## CaCu3O4(111) surface (Cmmm, No. 65), from the bulk band edges
ML-DFT-HSE06 results
IP: 5.5 eV

## Pm-3m KMnF3(110) on R-3c Ga2O3(0001)
ML-r²SCAN+rVV10 results
remark: this method failed a lab check
interface separation energy: 1.0 J/m²

## C7H6N2 (P21, No. 4), neutral carbon vacancy, carbon-rich environment
ML-r²SCAN+rVV10 results
ΔEf: 0.2 eV

## CuNiInTaO6 (R3, No. 146)
ML-r²SCAN+U results
predicted band gap: 1.6 eV

## Pr4Hf2Zn16P6Au3 (R3m), (11-20) surface
ML-DFT-r2SCAN results
workfunction: 3.9 eV

## BaZn2O3 (Imma, No. 74)
ML-DFT-r2SCAN results
conduction-band effective mass: 0.3 m₀

## crystalline Zr3ScN4 on amorphous HfO2 with 4.5 O/nm² between them
ML-DFT-r2SCAN results
remark: a learned potential made the glass
work of adhesion Wad for rigid separation: 4.9 J/m²

## Ta5NbC6 (C2/m), neutral Ta vacancy, Ta-rich
ML-DFT-r2SCAN results
ΔEf: 2.9 eV

## BaSn(GaO3)2 (R-3)
ML-DFT-HSE06 results
electronic contribution to the dielectric constant: 3.2

## tetragonal BaZrN2(001) covered by antifluorite Na2O(110), fit 2
ML-r²SCAN+rVV10 results
remark: this method failed a lab check
interface separation energy: 0.7 J/m²

## Au(111) on Nb2O5(111) (B-type pentoxide structure)
ML-r²SCAN+rVV10 with HSE06 band edges results
Schottky barrier to the conduction band: 1.0 eV

## Pd(111) on top of wurtzite-type BeO(10−10)
ML-r²SCAN+rVV10 with HSE06 band edges results
Schottky barrier to the conduction band: 5.9 eV

## SN2 (Pa-3, No. 205)
ML-TASK results
predicted band gap: 4.9 eV

## C9H5N (P21, No. 4)
ML-r²SCAN, without spin-orbit coupling, over all directions results
conduction-band effective mass: 5 m₀

## Ba8SiSnPt2Rh2 (Cmmm, No. 65)
ML-DFT-r2SCAN results
formation energy per atom: -0.6 eV atom⁻¹

## K4La3NpS8 (R-3m)
ML-DFT-HSE06 results
predicted band gap: 2.0 eV

## Zn4TeS3 (R3m, No. 160), substitutional lithium on the zinc site
ML-DD-RSH-CAM results
remark: further charges may be stable
(0/−) charge transition level above the VBM: 0.1 eV

## Sc2PdIr3 (R-3m, No. 166)
ML-DFT-r2SCAN results
predicted band gap: 0.0 eV

## MgZr4Ag (P4/mmm, No. 123), magnesium vacancy diffusion, path: the easiest
ML-r²SCAN on a learned potential's paths results
diffusion barrier: 0.6 eV

## YCu2 on InAlAs2(110)
ML-DFT-r2SCAN results
interfacial energy: -0.7 J/m²

## W2B contact to diamond(001)
ML-r²SCAN with HSE06 band edges results
remark: this method failed a lab check
Schottky barrier to the conduction band: 4.2 eV

## YSiSe (P4/nmm, No. 129)
ML-DFT-PBEsol results
elastic shear modulus: 48 GPa

## Fm-3m Ir(110) on P-3m1 ZrTe2(0001)
ML-r²SCAN+rVV10 results
remark: this method failed a lab check
interface separation energy: 1.8 J/m²

## BaIn8Sn3Au4 (I41/a, No. 88)
ML-DFT-r2SCAN results
formation energy per atom: -0.3 eV atom⁻¹

## Ti12SiGeBi4 (P63mc, No. 186)
ML-DFT-r2SCAN results
bulk elastic modulus: 113 GPa

## amorphous PbO-Ga2O3 (molar ratio 75:25)
ML-r²SCAN with HSE06's shift results
remark: a learned potential made the glass; this method failed a lab check
predicted Tauc gap: 2.9 eV

## V14Sn10MoO48 (Cc, No. 9)
ML-r²SCAN+rVV10 results
predicted band gap: 0.4 eV

## V4Co5As5 (I-4, No. 82)
ML-DFT-r2SCAN results
electronic contribution to the dielectric constant: 23

## Al (aluminium), tantalum dissolved at low concentration
ML-DFT-r2SCAN results
solution energy relative to the elemental solute: -0.7 eV

## cubic Pd3Sn(111) on a hexagonal MoSe2(0001) substrate
ML-r²SCAN+rVV10 with HSE06 band edges results
remark: this method failed a lab check
Schottky barrier to the conduction band: 0.5 eV

## interface of LaGaO3 with YInO3, coherently strained to (001)-oriented SrHf0.25Sn0.75O3
an ML model of a dielectric-dependent hybrid+SOC results
remark: this method failed a lab check
valence band offset (LaGaO3 relative to YInO3): -0.1 eV

## TiO2(100) (P42/mnm) covered by tetragonal Ga2AsP(100) [zincblende (110)]
ML-r²SCAN+rVV10 results
remark: this method failed a lab check
interface separation energy: 0.5 J/m²